# Neural-network predictions for known or invented materials

Compound & Symmetry & Functional & Result \\
\hline
BaCu$_6$Sn$_2$ & No. 123 & ML-r²SCAN & highest plasma frequency 5.20 eV \\
Mn3WN4 & I-42m & ML-r²SCAN & largest atomic moment 3.67 μB \\
Mg9ZnCr2 & P4/mmm & ML-r²SCAN & absorption of a small sphere in water (400 to 700 nm) 10.9 μm²/μm³ \\
MgInVCl$_6$ & No. 5 & ML-r2SCAN+U+rVV10 & magnetic moment 0.230 μB per atom \\